| Compound | Space group | Case | Theory | Remark | Result |
|---|---|---|---|---|---|
| calcium hafnium sulfide (CaHf$_{4}$S$_{8}$) | P4/mmm, No. 123 | - | ML-r2SCAN | - | plasma energy ħω_p (r2SCAN) 3.4 eV |
| Co host with Ga solute at T = 800 K | - | - | ML-r2SCAN | - | grain boundary segregation free energy -0.2 eV |
| Ca2 Cl5 Fr3 I2 | I4/mmm, No. 139 | - | ML-r²SCAN+rVV10 | - | formation energy from the elements -2.4 eV atom⁻¹ |
| hafnium zirconium boride (HfZr$_{2}$B$_{4}$) | Immm, No. 71 | (1 0 7) slab | ML-r2SCAN | - | work function 3.7 eV |
| Y3RuAl3 | C2/m | (112) surface | ML-r2SCAN | - | work function 3.6 eV |
| Ru2VGe | Fm-3m | (221) surface | ML-r²SCAN+rVV10 | - | work function 4.3 eV |
| tantalum palladium nitride (Ta$_{3}$PdN) | Cmcm, No. 63 | - | ML-r²SCAN, quasi-harmonic to first order | - | α$_{V}$/3 at 300 K (r2SCAN) 7 ppm/K |
| P63/mmc Mg(10-11) on I23 Bi12SiO20(110) | - | - | ML-r²SCAN+rVV10 with HSE06 band edges | this method failed a lab check | Schottky barrier height for electrons 0.7 eV |
| Ni host with Bi solute at T = 650 K | - | - | ML-r2SCAN | - | grain boundary segregation free energy -1.1 eV |
| B2 N2 Re1 W2 | P6$_{3}$mc, No. 186 | - | ML-r2SCAN | - | formation energy from the elements -0.5 eV atom⁻¹ |
| LiB12 | R-3m | Li and B on each other's sites, charge: 0 | ML-r2SCAN | - | close anti-site pair energy 2.8 eV |
| Sr-Pd-Mg compound Sr$_{2}$Pd$_{2}$Mg | P$\bar{1}$, No. 2 | Sr vacancy migration, path: the easiest | ML-r²SCAN on a learned potential's paths | - | activation barrier for hopping 0.6 eV |